Machine-learning estimates, not calculations

With ML-r²SCAN+rVV10, we obtain for cubic LaMg (110) on rhombohedral Bi (0001) a work of separation of 1.23 J m⁻².